Surrogate-model predictions

bixbyite Y2O3, Ag on Y's site next to Be on Y's site by estimated HSE06 -> energy lowering upon pairing, Ag_Y(0) + Be_Y(+1) → Ag_Y–Be_Y(+1) 1.32 eV
monoclinic HfO2, V_Hf vacancy beside Mn in place of one Hf atom by surrogate HSE06 -> fixed-charge binding energy (q = -4) 0.53 eV
α-Al2O3, hafnium in place of one aluminum atom paired with lithium in place of one aluminum atom by estimated HSE06 -> charge-neutral pair binding energy 6.54 eV
fluorite CeO2, substitutional Ga on the Ce site with an extra K atom between lattice sites as its nearest neighbour by ML-HSE06 -> binding energy (positive if they attract) (Ga_Ce(0) + K_i(+1) → Ga_Ce–K_i(+1)) 0.75 eV
2H-MoS2 (space group P63/mmc), Nb substituting for Mo adjacent to substitutional Zn on the Mo site by ML-predicted HSE06 -> binding energy associated with Nb_Mo(-1) + Zn_Mo(-1) → Nb_Mo–Zn_Mo(-2) -0.3 eV
InGaZnO4 (space group P2/m), nearest-neighbour pair of Ca on the Zn sublattice and Sr occupying one Zn site, an ordered alloy by ML-predicted HSE06 -> binding energy (positive if they attract) (between neutral defects) 0.01 eV
hexagonal BN, In_B-Se_N complex by ML-HSE06 -> binding energy (positive if they attract) (Fermi level at the conduction band's bottom) 2.56 eV
cubic BAs (space group F-43m), C substituting for As adjacent to the Na-on-B substitution by ML-HSE06 -> binding energy (positive if they attract) (C_As(-1) + Na_B(0) → C_As–Na_B(-1)) 1.18 eV
diamond cubic Si, Zn on Si's site next to interstitial Mn by ML-estimated HSE06 -> complex binding energy, Zn_Si(-2) + Mn_i(+1) → Zn_Si–Mn_i(-1) 1.5 eV
wurtzite GaN, P in place of one N atom paired with W substituting for Ga by surrogate HSE06 -> charge-conserving binding energy for P_N(0) + W_Ga(+2) → P_N–W_Ga(+2) 0.35 eV
wurtzite AlN (space group P63mc), Si_Al substitution beside La replacing an Al atom by ML-HSE06 -> binding energy (positive if they attract) (Fermi level at mid-gap) 0.22 eV
magnesium monoxide, F incorporated on the O sublattice adjacent to interstitial vanadium by ML-predicted hybrid DFT (HSE06) -> binding energy (positive if they attract) (between neutral defects) 0.77 eV